Estimates for ideal, clean interfaces

Pnnm NiSb2(110) on Fm-3m Cu(110); ML-predicted r2SCAN+rVV10; interface separation energy 2.54 J/m^2
CuAu (110) (P4/mmm)/BaSb2O6 (11-20) (P-31m); ML-predicted r2SCAN+rVV10 (remark: this method failed a lab check: work of separation); interface separation energy 1.21 J/m^2
Pm-3m RuAl(100) on Pnma SrCaGe(100); ML-predicted r2SCAN+rVV10 (remark: this method failed a lab check: work of separation); interface separation energy 2.35 J/m^2
Im-3m W(110) on Cmcm La3TaO7(001); ML-predicted r2SCAN+rVV10 (remark: this method failed a lab check: work of separation); interface separation energy 1.76 J/m^2
Ni2B (211) (I4/mcm)/Nb21S8 (110) (I4/m); ML-predicted r2SCAN+rVV10; interface separation energy 4.43 J/m^2
Sb2Te (0001) (P-3m1)/CaAgAs (10-10) (P-62m); ML-predicted r2SCAN+rVV10 (remark: this method failed a lab check: work of separation); interface separation energy 0.86 J/m^2
CoAl(110) on SrF2(110) (fluorite structure); ML-predicted r2SCAN+rVV10 (remark: this method failed a lab check: a work of adhesion's change between two substrates); work of interfacial separation per unit area 0.46 J/m^2
Cr (100) (Im-3m)/LaH2 (111) (Fm-3m); ML-predicted r2SCAN+rVV10; interface separation energy 1.37 J/m^2
Ru (10-11) (P63/mmc)/NbPd3 (112) (I4/mmm); ML-predicted r2SCAN+rVV10; interface separation energy 5.08 J/m^2
NaTaO3 (001) covered by Mg (0001); ML-predicted r2SCAN+rVV10 (remark: this method failed a lab check: a work of adhesion's change between two substrates); work of interfacial separation per unit area 0.84 J/m^2
MgB2 (10-10) (P6/mmm)/HoTl (111) (Pm-3m); ML-predicted r2SCAN+rVV10; interface separation energy 2.98 J/m^2
Mo2N (001) (I41/amd)/NbN (10-10) (P-6m2); ML-predicted r2SCAN+rVV10; interface separation energy 4.12 J/m^2
La2O3 (01-11) (P-3m1)/Ca2Ge (001) (Pnma); ML-predicted r2SCAN+rVV10; interface separation energy 0.86 J/m^2
Fd-3m ZnGa2O4(100) on I4/m Ba2CaWO6(110); ML-predicted r2SCAN+rVV10; interface separation energy 2.08 J/m^2
P4/mmm FePd(101) on C2/c YNbO4(010); ML-predicted r2SCAN+rVV10 (remark: this method failed a lab check: work of separation); interface separation energy 0.77 J/m^2
NbIr (100) (P4/mmm)/CaSnO3 (001) (Pnma); ML-predicted r2SCAN+rVV10 (remark: this method failed a lab check: work of separation); interface separation energy 3.67 J/m^2
P63mc MoN(10-10) on P63/mmc TaS2(0001); ML-predicted r2SCAN+rVV10; interface separation energy 1.33 J/m^2
P4/nmm ZrSiS(001) on Fd-3m Bi2Ir2O7(100); ML-predicted r2SCAN+rVV10; interface separation energy 1.03 J/m^2
Im-3m Nb(111) on Pm-3m PrMg(111); ML-predicted r2SCAN+rVV10; interface separation energy 2.72 J/m^2
MnO2 (100) (P42/mnm)/In2Si2O7 (110) (C2/m); ML-predicted r2SCAN+rVV10; interface separation energy 0.91 J/m^2
TiSi-terminated Ti5Si3 (0001) covered by Sr (001); ML-predicted r2SCAN+rVV10 (remark: this method has passed no lab check, and failed one on pairs that react); work of interfacial separation per unit area 1.74 J/m^2
Zr-terminated SrZrO3 (010) covered by Al (111); ML-predicted r2SCAN+rVV10 (remark: this method failed a lab check: a work of adhesion's change between two substrates); work of interfacial separation per unit area 1.16 J/m^2
YPo (100) (Fm-3m)/GaSb (100) (F-43m); ML-predicted r2SCAN+rVV10 (remark: this method failed a lab check: work of separation); interface separation energy 1.09 J/m^2
Co (0001) (P63/mmc)/CrB (021) (Cmcm); ML-predicted r2SCAN+rVV10; interface separation energy 5.54 J/m^2
Fd-3m LaNi2(100) on 4H SiC(11-20); ML-predicted r2SCAN+rVV10 (remark: this method failed a lab check: work of separation); interface separation energy 3.05 J/m^2
Ir (100) (Fm-3m)/ZrPtGe (100) (Pnma); ML-predicted r2SCAN+rVV10; interface separation energy 5.61 J/m^2
NbIr3 (111) (Pm-3m)/Ca3SnO (110) (Pm-3m); ML-predicted r2SCAN+rVV10 (remark: this method failed a lab check: work of separation); interface separation energy 2.06 J/m^2
PtGe2 (101) (Pnnm)/TaN (100) (Fm-3m); ML-predicted r2SCAN+rVV10; interface separation energy 2.22 J/m^2
V3Sn (100) (Pm-3n)/TiSi2 (111) (Fddd); ML-predicted r2SCAN+rVV10; interface separation energy 3.62 J/m^2
Fm-3m CoSi2(110) on I4/mcm CoSn2(100); ML-predicted r2SCAN+rVV10; interface separation energy 1.75 J/m^2
NiBr2 (0001) (R-3m)/ZrS2 (0001) (P-3m1); ML-predicted r2SCAN+rVV10; interface separation energy 0.25 J/m^2
Mg2Sn (111) (Fm-3m)/CdSe (10-10) (P63mc); ML-predicted r2SCAN+rVV10; interface separation energy 0.7 J/m^2